Rough figures, taken from calculations and perturbed at random

approximate HSE06 gives the nearest-neighbour pair of the N_O substitutional defect and Sr at a site normally held by Hf in monoclinic HfO2 a -1/-3 level relative to the VBM of 3.32 eV.